Machine-learning estimates, not calculations

We ran surrogate r²SCAN+rVV10 on anti-ThCr2Si2-type Gd₂BiO₂ (001) on a hexagonal TaSi₂ (10-10) substrate and found that its work of separation is 2.64 J/m².
We ran surrogate r²SCAN+rVV10 on orthorhombic CaAg (111) on a cubic HoTe (100) substrate and found that its work of separation is 1.08 J/m².
We ran surrogate r²SCAN+rVV10 on Pm-3m TaIr3(100) on Pm-3m YZn(110) and found that its work of separation is 4.51 J/m².
When orthorhombic CaAg (001) on a tetragonal TaP (001) substrate is calculated with surrogate r²SCAN+rVV10, the work of separation is 2.5 J/m².
We ran surrogate r²SCAN+rVV10 on monoclinic Cu₆Sn₅ (001) on a L12 VRh₃ (100) substrate and found that its work of separation is 3.65 J/m².
We ran surrogate r²SCAN+rVV10 on Pnma PdSi(101) on P4/mbm RbAlF4(100) (remark: this method failed a lab check: work of separation) and found that its work of separation is 0.36 J/m².
When cubic MgSe (100) on a cubic ZnTe (100) substrate is calculated with surrogate r²SCAN+rVV10, the work of separation is 0.38 J/m².
We ran surrogate r²SCAN+rVV10 on P-3m1 MgO2H2(0001) on Fm-3m ZrO2(111) and found that its work of separation is 0.47 J/m².
We ran surrogate r²SCAN+rVV10 on tetragonal V₃B₂ (100) on a palmierite-type Ba₃V₂O₈ (01-15) substrate (remark: this method failed a lab check: work of separation) and found that its work of separation is 2.16 J/m².
We ran surrogate r²SCAN+rVV10 on P212121 KAs(001) on Pnma Ca2Si(100) and found that its work of separation is 0.68 J/m².
We ran surrogate r²SCAN+rVV10 on rhombohedral GaBO₃ (10-11) on an orthorhombic SrCaGe (100) substrate and found that its work of separation is 1.61 J/m².
When trigonal Ho₂O₂Se (0001) on a cubic ThO₂ (111) substrate is calculated with surrogate r²SCAN+rVV10, the work of separation is 2.39 J/m².
We ran surrogate r²SCAN+rVV10 on cubic CeO₂ (111) on a tetragonal PbTiO₃ (100) substrate and found that its work of separation is 1.32 J/m².
We ran surrogate r²SCAN+rVV10 on orthorhombic Ir₂Si (001) on a MgCu2-type ZrW₂ (110) substrate and found that its work of separation is 5.72 J/m².
When hexagonal Mg (0001) on a cubic LaRu₂ (100) substrate is calculated with surrogate r²SCAN+rVV10, the work of separation is 2.32 J/m².
We ran surrogate r²SCAN+rVV10 on monoclinic Ti₈Se₃ (001) on a cubic Ca (111) substrate and found that its work of separation is 1.71 J/m².